ML estimates for possibly hypothetical materials (not simulated directly):

Sc3CoC4/3C-SiC (110) interface
functional: ML-r2SCAN with HSE06 band edges
remark: this method failed a lab check
Schottky barrier height for electrons: 0.48 eV

TaRh3/InAs (100) interface
functional: ML-r2SCAN with HSE06 band edges
remark: this method failed a lab check
Schottky barrier height for electrons: -0.26 eV

YB2/β-Ga2O3 (001) interface
functional: ML-r2SCAN with HSE06 band edges
remark: this method failed a lab check
Schottky barrier height for electrons: -0.03 eV

V3Pd/4H-SiC (0001) interface
functional: ML-r2SCAN with HSE06 band edges
remark: this method failed a lab check
Schottky barrier height for electrons: 0.97 eV

YB12/InGaP2 (001) interface
functional: ML-r2SCAN with HSE06 band edges
remark: this method failed a lab check
Schottky barrier height for electrons: 0.57 eV

TaRh3/AlAs (110) interface
functional: ML-r2SCAN with HSE06 band edges
remark: this method failed a lab check
Schottky barrier height for electrons: 0.85 eV

NbGa3/InAs (100) interface
functional: ML-r2SCAN with HSE06 band edges
remark: this method failed a lab check
Schottky barrier height for electrons: -0.40 eV

ScCu2Ga/Si (100) interface
functional: ML-r2SCAN with HSE06 band edges
remark: this method failed a lab check
Schottky barrier height for electrons: 0.12 eV